{"compound": "non-crystalline Zr12.9Hf12.2Si5.9Ta2O67", "method": "ML-r2SCAN with HSE06's shift", "remark": "a learned potential made the glass; this method failed a lab check", "n at 633 nm": 2.025}